Task: estimate the ML-r²SCAN with spin–orbit coupling result for B7H8I2O4 (P-1).
Answer: SOC-induced conduction-band spin splitting 0.0 meV

Q: What does ML-r²SCAN with spin–orbit coupling give for Tl2ZrAs2S6 (Pbcn, #60)?
A: The SOC-induced conduction-band spin splitting is 0.0 meV.

Task: estimate the ML-r²SCAN with spin–orbit coupling result for Ga2SnSeS2 (C2/m, #12).
Answer: SOC-induced conduction-band spin splitting 0.0 meV

Task: estimate the ML-r²SCAN with spin–orbit coupling result for CsBaCuBr4 (P21/m, #11).
Answer: SOC-induced conduction-band spin splitting 0.0 meV

Task: estimate the ML-r²SCAN with spin–orbit coupling result for Ba2SrUO6 (P21/c, #14).
Answer: SOC-induced conduction-band spin splitting 0.0 meV

Task: estimate the ML-r²SCAN with spin–orbit coupling result for KTlZnGeTe4 (I222, #23).
Answer: SOC-induced conduction-band spin splitting 49.3 meV

Task: estimate the ML-r²SCAN with spin–orbit coupling result for Tl2InNaI4 (P2/m, #10).
Answer: SOC-induced conduction-band spin splitting 0.0 meV

Q: What does ML-r²SCAN with spin–orbit coupling give for C2H8AuFN4S2 (C2/c, #15)?
A: The SOC-induced conduction-band spin splitting is 0.0 meV.

Task: estimate the ML-r²SCAN with spin–orbit coupling result for Ca3CdTe4 (P-43m, #215).
Answer: SOC-induced conduction-band spin splitting 0.0 meV

Q: What does ML-r²SCAN with spin–orbit coupling give for BaNb2As2O11 (R-3m, #166)?
A: The SOC-induced conduction-band spin splitting is 0.0 meV.

Q: What does ML-r²SCAN with spin–orbit coupling give for Ca3Mg2Cu2P4 (P-3m1, #164)?
A: The SOC-induced conduction-band spin splitting is 0.0 meV.

Q: What does ML-r²SCAN with spin–orbit coupling give for TlZnAlH6 (Imma)?
A: The SOC-induced conduction-band spin splitting is 0.0 meV.

Q: What does ML-r²SCAN with spin–orbit coupling give for SrSb2Mo3H9C3O6 (P212121)?
A: The SOC-induced conduction-band spin splitting is 4.0 meV.

Q: What does ML-r²SCAN with spin–orbit coupling give for Si3P8PdRu (P2)?
A: The SOC-induced conduction-band spin splitting is 3.1 meV.

Task: estimate the ML-r²SCAN with spin–orbit coupling result for Rb2MgCdBr6 (R-3m).
Answer: SOC-induced conduction-band spin splitting 0.0 meV

Task: estimate the ML-r²SCAN with spin–orbit coupling result for LiTl2YCl6 (P21/c, #14).
Answer: SOC-induced conduction-band spin splitting 0.0 meV

Q: What does ML-r²SCAN with spin–orbit coupling give for RaGaH5 (Pnma, #62)?
A: The SOC-induced conduction-band spin splitting is 0.0 meV.

Q: What does ML-r²SCAN with spin–orbit coupling give for Zn2CuInS4 (I-42m)?
A: The SOC-induced conduction-band spin splitting is 0.0 meV.

Task: estimate the ML-r²SCAN with spin–orbit coupling result for KBa2Se3 (R-3m).
Answer: SOC-induced conduction-band spin splitting 0.0 meV

Q: What does ML-r²SCAN with spin–orbit coupling give for In2HfSe3 (P21/m)?
A: The SOC-induced conduction-band spin splitting is 0.0 meV.

Task: estimate the ML-r²SCAN with spin–orbit coupling result for Li2SrNb2O7 (Cmcm).
Answer: SOC-induced conduction-band spin splitting 0.0 meV

Q: What does ML-r²SCAN with spin–orbit coupling give for C12H11F3Ta6 (P-1, #2)?
A: The SOC-induced conduction-band spin splitting is 0.0 meV.

Q: What does ML-r²SCAN with spin–orbit coupling give for CsCrClO3 (P21/c)?
A: The SOC-induced conduction-band spin splitting is 0.0 meV.

Task: estimate the ML-r²SCAN with spin–orbit coupling result for (NH4)2SiF6 (I4/m, #87).
Answer: SOC-induced conduction-band spin splitting 0.0 meV

Task: estimate the ML-r²SCAN with spin–orbit coupling result for V3SeF7 (P3m1).
Answer: SOC-induced conduction-band spin splitting 0.1 meV

Task: estimate the ML-r²SCAN with spin–orbit coupling result for MgNbOsGa (F-43m, #216).
Answer: SOC-induced conduction-band spin splitting 0.0 meV

Q: What does ML-r²SCAN with spin–orbit coupling give for Tl2Zn3O4 (Ibam)?
A: The SOC-induced conduction-band spin splitting is 0.0 meV.

Task: estimate the ML-r²SCAN with spin–orbit coupling result for AgNaTlF5 (P1, #1).
Answer: SOC-induced conduction-band spin splitting 0.0 meV

Task: estimate the ML-r²SCAN with spin–orbit coupling result for Sr2InRhS5 (P-1).
Answer: SOC-induced conduction-band spin splitting 0.0 meV

Q: What does ML-r²SCAN with spin–orbit coupling give for CsAlTiO4 (Pna21, #33)?
A: The SOC-induced conduction-band spin splitting is 0.0 meV.

Task: estimate the ML-r²SCAN with spin–orbit coupling result for ordered K0.5Na0.5InF4 (I-4, #82).
Answer: SOC-induced conduction-band spin splitting 0.0 meV

Task: estimate the ML-r²SCAN with spin–orbit coupling result for Mg2MoO5 (C2/c).
Answer: SOC-induced conduction-band spin splitting 0.0 meV